Machine-learning estimates, not calculations

Zn(0001) on V2O5(001) (shcherbinaite structure) was studied in estimated r²SCAN+rVV10 (remark: this method failed a lab check: a work of adhesion's change between two substrates), where its ideal work of separation (W_sep) equals 0.66 J/m^2.
Pbam Bi2Al4O9(100) on Aem2 Bi2TeO5(100) was studied in estimated r²SCAN+rVV10, where its separation work equals 0.2 J/m^2.
Within estimated r²SCAN+rVV10, AgAlS2 (101) covered by SrHfO3 (010) is found to have a separation work of 1.48 J/m^2.
InAs (110) covered by NbPd3 (112) was studied in estimated r²SCAN+rVV10 (remark: this method failed a lab check: work of separation), where its separation work equals 1.98 J/m^2.
Within estimated r²SCAN+rVV10, the Re (0001)/ReB2 (10−10) interface (remark: this method has passed no lab check, and failed one on pairs that react) is found to have an ideal work of separation (W_sep) of 5.24 J/m^2.
Within estimated r²SCAN+rVV10, CaF2 (111) covered by AlAsO4 (0001) is found to have a separation work of 1.18 J/m^2.
Pnnm RuSb2(010) on I-42d CaGeN2(110) was studied in estimated r²SCAN+rVV10, where its separation work equals 0.78 J/m^2.
Within estimated r²SCAN+rVV10, Co(0001) on LiTaO3(10−10) (lithium niobate structure) (remark: this method failed a lab check: a work of adhesion's change between two substrates) is found to have an ideal work of separation (W_sep) of 1.38 J/m^2.
Within estimated r²SCAN+rVV10, P-31m InSiTe3(0001) on Fm-3m Rb2Te(111) is found to have a separation work of 0.25 J/m^2.
Within estimated r²SCAN+rVV10, P42/mnm Ti2N(111) on Fm-3m SrF2(110) (remark: this method failed a lab check: work of separation) is found to have a separation work of 0.73 J/m^2.
Within estimated r²SCAN+rVV10, BaHCl (001) covered by Ca4P2O (001) is found to have a separation work of 0.74 J/m^2.
Within estimated r²SCAN+rVV10, P4/mmm TaRu(101) on C2/m NbSb2(001) is found to have a separation work of 3.56 J/m^2.
Within estimated r²SCAN+rVV10, Al3Sc(111) on MgCO3(10−14) (calcite structure) (remark: this method failed a lab check: a work of adhesion's change between two substrates) is found to have an ideal work of separation (W_sep) of 0.5 J/m^2.
PrH2 (110) covered by ScGe2 (021) was studied in estimated r²SCAN+rVV10, where its separation work equals 1.6 J/m^2.
Within estimated r²SCAN+rVV10, SnO2 (101) covered by Ca3V2O8 (100) is found to have a separation work of 1.01 J/m^2.
Within estimated r²SCAN+rVV10, LuPO4 (100) covered by CaIr2P2 (0001) is found to have a separation work of 1 J/m^2.
Within estimated r²SCAN+rVV10, Mg2GeO4 (111) covered by monoclinic MoO2 (100) (remark: this method failed a lab check: work of separation) is found to have a separation work of 2.79 J/m^2.
LiGa (111) covered by TiSi (001) was studied in estimated r²SCAN+rVV10, where its separation work equals 1.54 J/m^2.
Co2FeAl (110) covered by PtGe (001) was studied in estimated r²SCAN+rVV10, where its separation work equals 2.91 J/m^2.
Within estimated r²SCAN+rVV10, TlBiS2 (0001) covered by YGe (001) (remark: this method failed a lab check: work of separation) is found to have a separation work of 0.69 J/m^2.
Within estimated r²SCAN+rVV10, monoclinic Al2O3 (100) covered by SrHfO3 (010) is found to have a separation work of 2.12 J/m^2.
ε-GaSe (0001) covered by PdS2 (001) was studied in estimated r²SCAN+rVV10, where its separation work equals 0.28 J/m^2.
LiPd (0001) covered by Ni3Ge (111) was studied in estimated r²SCAN+rVV10, where its separation work equals 2.93 J/m^2.
the Ba (110)/C54-structured TiSi2 (111) interface was studied in estimated r²SCAN+rVV10 (remark: this method has passed no lab check, and failed one on pairs that react), where its ideal work of separation (W_sep) equals 1.8 J/m^2.
Within estimated r²SCAN+rVV10, NaBr (100) covered by Re (0001) (remark: this method failed a lab check: work of separation) is found to have a separation work of 0.48 J/m^2.
Within estimated r²SCAN+rVV10, Mg2GeO4 (110) covered by AcH2 (110) (remark: this method failed a lab check: work of separation) is found to have a separation work of 2.47 J/m^2.
Within estimated r²SCAN+rVV10, BaSnF6 (10-10) covered by NaMgF3 (010) is found to have a separation work of 0.6 J/m^2.
Within estimated r²SCAN+rVV10, TaTe2 (20-1) covered by TaSb2 (10-1) is found to have a separation work of 0.46 J/m^2.
P63/mmc Ru(0001) on Fm-3m RbCl(110) was studied in estimated r²SCAN+rVV10 (remark: this method failed a lab check: work of separation), where its separation work equals 0.49 J/m^2.
Within estimated r²SCAN+rVV10, Cr (111) covered by NbAu2 (11-20) is found to have a separation work of 3.64 J/m^2.
Within estimated r²SCAN+rVV10, CuMnAs (100) covered by IrO2 (100) is found to have a separation work of 3.17 J/m^2.
Pb2ZrTiO6 (100) [perovskite (110)] covered by ZnSnP2 (110) was studied in estimated r²SCAN+rVV10, where its separation work equals 1.11 J/m^2.